Crystal  Space group  Case  Method  Remark  Result
Er4Si2O7S3  Amm2  -  ML-r2SCAN meta-GGA  -  valence-band hole effective mass 1.3 mₑ
caesium hexachlorotantalate  C2/c  (001)-oriented surface  ML-r2SCAN+rVV10  -  specific surface energy 0.2 J/m^2
Sr3GaP3  Cmce  (010) surface, from the bulk band edges  ML-HSE06 hybrid DFT  -  VBM depth below vacuum 3.4 eV
a-Si0.65Al0.26B0.09O0.53N0.86  -  -  ML-r2SCAN+rVV10  a learned potential made the glass  ΔE_f -1.8 eV atom⁻¹
amorphous Te95Sr5 oxynitride with 22% N  -  -  ML-r2SCAN meta-GGA  a learned potential made the glass  formation energy E_f -1.2 eV atom⁻¹
hexagonal MoS2 (0001) covered by cubic In2O3 (110)  -  -  ML-r2SCAN+rVV10  this method failed a lab check  ideal work of separation 0.5 J/m^2
hexagonal GdInO3 (11-20)/tetragonal La2Pd2O5 (110)  -  -  ML-r2SCAN+rVV10 with HSE06 band edges  4f levels left out  VBM of GdInO3 relative to La2Pd2O5 -1.2 eV
Y3Os gate electrode on Al2O3  -  -  ML-r2SCAN meta-GGA  a learned potential made the glass  work of adhesion W_ad for rigid separation 3.2 J/m^2
MgTi2O10Nb2  P2_1/c  O_i, in the growth that favours it most  ML-r2SCAN with HSE06 band edges  further charges may be stable  defect formation energy with E_F halfway between the VBM and CBM 2.5 eV
Li2NiSn3O8  R-3m  -  ML-r2SCAN+U  -  bulk modulus B 114 GPa
ZnV2O2F8  P-1  -  ML-r2SCAN+rVV10  -  electron effective mass 17 mₑ
lanthanum metal  P6_3/mmc  isolated Sn solute atom  ML-r2SCAN meta-GGA  -  heat of solution ΔH_sol from the pure element -1.8 eV